Estimates, from a fitted model

Columns: ML-estimated atomic volume Ω [Å³]; ML-estimated bulk modulus K [GPa]; ML-estimated Debye temperature [K]; ML-estimated highest phonon frequency [cm⁻¹]
ZrIr4 is 15.4 290 360 210
Ta₀.₃Mo₀.₇ is 16.3 250 380 270
PbC₄H₁₂S₂Cl₄ is 13.8 11 190 3000
Zn2S2C3H10N2 is 10.9 16 290 2900
HoBi₂ClS₄ is 24 50 220 300
MgC₂O₁₂Cl₁₂H₁₄ is 14.8 12 220 3200
Yb₂S₃O₁₂ is 14.2 41 330 1300
Co2CrGe (space group Fm-3m) is 11.7 210 400 260